Estimates, from a fitted model

ML-estimated static dielectric constant
Ir$_2$GeO$_4$ = 12
Cs2V2PdO7 = 7.7
GeNb$_2$O$_6$ = 55
Sr2EuNbO6 = 32
Bi$_{25}$FeSe$_{39}$ (space group I23) = 74
Cs$_2$Cr$_2$S$_7$ = 8
HfTeWO$_7$ = 21
IO4PrSb2 = 23
Fe$_3$PrCa$_4$O$_{10}$ = 21
La0.89Nd1.11O3 = 28
GaLaCaS$_4$ = 14
Ag$_4$SI$_2$ = 12
RhYBa$_3$O$_6$ = 16
BaZrTi$_3$O$_9$ = 41
AsBaBiS$_5$ (space group P3$_1$) = 19
Ta$_8$Mg$_3$Li$_6$O$_{26}$ = 30
HoO6VZr = 17
GaKSi$_3$GeO$_{10}$ = 6.2
Cd$_2$Sr$_2$As$_2$O = 23
AlI$_3$O$_9$ = 10
CaS$_2$BiCl = 27
F$_{14}$GeRb$_2$S$_3$ = 5.4
Cr$_2$ZnLa$_2$O$_7$ = 19
CuV$_4$Li$_2$O$_{12}$ = 11